# Values estimated by a neural network for materials that may not exist

ML-HSE06 + spin-orbit coupling run on In0.1875Ga0.8125As0.1875Sb0.8125–GaAs heterointerface, (001) orientation, at the in-plane lattice constant of ZnSe0.25Te0.75 (remark: this method failed a lab check) finished: valence band offset E_v(first layer) − E_v(second layer) = 0.5 eV
ML-HSE06 + spin-orbit coupling run on ZnS0.25Se0.6875Te0.0625–Si heterointerface, (001) orientation, at the in-plane lattice constant of Si0.25Ge0.75 (remark: this method failed a lab check) finished: valence band offset E_v(first layer) − E_v(second layer) = -0.7 eV
ML-HSE06 + spin-orbit coupling run on CdS/In0.625Ga0.375P on GaAs(001) (remark: this method failed a lab check) finished: valence band offset E_v(first layer) − E_v(second layer) = -0.9 eV
ML-HSE06 + spin-orbit coupling run on HgxZn1−xSe (x = 0.5)–ZnS1−xSex (x = 0.625) heterointerface, (110) orientation, at the in-plane lattice constant of GaAs (remark: this method failed a lab check) finished: valence band offset E_v(first layer) − E_v(second layer) = 0.6 eV
ML-HSE06 + spin-orbit coupling run on GaAs1−xSbx (x = 0.1875)–Si1−xGex (x = 0.40625) heterointerface, (001) orientation, at the in-plane lattice constant of In0.0125Al0.9875As (remark: this method failed a lab check) finished: valence band offset E_v(first layer) − E_v(second layer) = 0.1 eV
ML-HSE06 + spin-orbit coupling run on GaAs0.75Sb0.25/CdS0.6875Se0.125Te0.1875 on GaSb(110) (remark: this method failed a lab check) finished: valence band offset E_v(first layer) − E_v(second layer) = 1.2 eV
ML-HSE06 + spin-orbit coupling run on ZnS0.25Te0.75/Zn0.3125Cd0.1875Mg0.5Se on Zn0.25Cd0.75Se(001) (remark: this method failed a lab check) finished: valence band offset E_v(first layer) − E_v(second layer) = 1.1 eV
ML-HSE06 + spin-orbit coupling run on Al0.8125Ga0.1875As0.75Sb0.25–In0.75Ga0.25As0.1875P0.8125 heterointerface, (001) orientation, at the in-plane lattice constant of Al0.625Ga0.375As0.1875Sb0.8125 (remark: this method failed a lab check) finished: valence band offset E_v(first layer) − E_v(second layer) = 0.1 eV
ML-HSE06 + spin-orbit coupling run on Zn0.8125Cd0.1875S0.0625Se0.9375/In0.0625Al0.875Ga0.0625As0.8125Sb0.1875 on GaSb(001) (remark: this method failed a lab check) finished: valence band offset E_v(first layer) − E_v(second layer) = -0.6 eV
ML-HSE06 + spin-orbit coupling run on In0.25Al0.75As0.1875P0.8125–InxAl1−xP (x = 0.9375) heterointerface, (110) orientation, at the in-plane lattice constant of GaAs (remark: this method failed a lab check) finished: valence band offset E_v(first layer) − E_v(second layer) = -0.4 eV
ML-HSE06 + spin-orbit coupling run on Si1−xSnx (x = 0.0625)–Si1−xGex (x = 0.84375) heterointerface, (001) orientation, at the in-plane lattice constant of Si (remark: this method failed a lab check) finished: valence band offset E_v(first layer) − E_v(second layer) = -0.6 eV
ML-HSE06 + spin-orbit coupling run on InP/Al0.625Ga0.375As0.875P0.125 on InP(001) (remark: this method failed a lab check) finished: valence band offset E_v(first layer) − E_v(second layer) = -0.3 eV
ML-HSE06 + spin-orbit coupling run on AlAs1−xPx (x = 0.25)–ZnxCd1−xS (x = 0.5) heterointerface, (001) orientation, at the in-plane lattice constant of In0.3125Ga0.6875As (remark: this method failed a lab check) finished: valence band offset E_v(first layer) − E_v(second layer) = 0.9 eV
ML-HSE06 + spin-orbit coupling run on InxAl1−xN (x = 0.25)–InxGa1−xN (x = 0.125) heterointerface, (10−10) orientation, at the in-plane lattice constant of AlN (remark: this method failed a lab check) finished: valence band offset E_v(first layer) − E_v(second layer) = -0.4 eV
ML-HSE06 + spin-orbit coupling run on InAs–Zn0.5625Mg0.4375S0.75Se0.25 heterointerface, (001) orientation, at the in-plane lattice constant of Al0.8125Ga0.1875Sb (remark: this method failed a lab check) finished: valence band offset E_v(first layer) − E_v(second layer) = 1.1 eV
ML-HSE06 + spin-orbit coupling run on Si1−xGex (x = 0.9375)–Ge heterointerface, (001) orientation, at the in-plane lattice constant of Si0.3125Ge0.6875 (remark: this method failed a lab check) finished: valence band offset E_v(first layer) − E_v(second layer) = -0.1 eV